Machine-learning estimates, not calculations

With ML-HSE06, we obtain for Sn hopping via vacancies in SiC (P63mc) (4H, on C's site, paired with a vacancy of C, charge -2) an activation energy for migration of 4.59 eV. Calculations on vanadium hopping between interstitial positions in aluminum arsenide (AlAs) (F-43m) (zinc-blende, neutral) with estimated DFT (r2SCAN) yield a migration barrier of 1.48 eV. Calculations on Sn on the Zn site beside substitutional Ga on the Zn sublattice in crystalline InGaZnO4, with Ga and Zn ordered in rows with surrogate HSE06 yield a binding energy (positive if they attract) (between neutral defects) of -0.13 eV. Calculations on a complex of an interstitial Ni atom and the O interstitial at nearest-neighbour separation in silicon with ML-estimated HSE06 yield a binding energy (positive if they attract) (between neutral defects) of 0.36 eV. Calculations on W on Be's site next to interstitial K in wurtzite BeO (P63mc) with ML-predicted HSE06 (remark: shallow levels aren't counted) yield a ε(+3/+2) referenced to the valence band edge of 4.03 eV. With surrogate HSE06, we obtain for a single H interstitial with the Ni_i defect as its nearest neighbour in cubic BAs (F-43m) a pair binding energy for a Fermi level at mid-gap of 0.46 eV. Calculations on a complex of Si substituting for O and the Ba-on-Hf substitution at nearest-neighbour separation in HfZrO4 (Pc) (an ordered alloy) with ML-HSE06 yield a binding energy associated with Ba_Hf(-2) + Si_O(+2) → Ba_Hf–Si_O(0) of 1.84 eV. With ML-predicted HSE06, we obtain for Ca on Sn's site next to Ti on Sn's site in cassiterite (SnO2) a binding energy (positive if they attract) (Ca_Sn(0) + Ti_Sn(0) → Ca_Sn–Ti_Sn(0)) of 0.83 eV. With surrogate HSE06, we obtain for a complex of germanium replacing a zinc atom and a titanium atom occupying a zinc site in wurtzite ZnO a reaction energy gain for Ge_Zn(0) + Ti_Zn(+1) → Ge_Zn–Ti_Zn(+1) of 0.22 eV. Calculations on Be migration by the interstitial mechanism in WSe2 (P63/mmc) (bulk 2H, charge +2) with surrogate r2SCAN yield an activation energy for migration of 0.84 eV. With ML-HSE06, we obtain for Cd on interstitial sites in charge state 0 in ZrO2 (P42/nmc) (tetragonal) a migration barrier of 0.94 eV. With surrogate HSE06, we obtain for interstitial Be next to interstitial Cl in hexagonal La2O3 a binding energy when E_F lies at the conduction band's bottom of 0.39 eV.